Learned estimates of DFT results for materials that may not exist

InMg3U12P4N12 (space group R-3m) was studied in ML-r2SCAN, where its G-modulus equals 73 GPa.
Within ML-r2SCAN, AgIn6Zn3 (space group P21/m) is found to have a G-modulus of 13.5 GPa.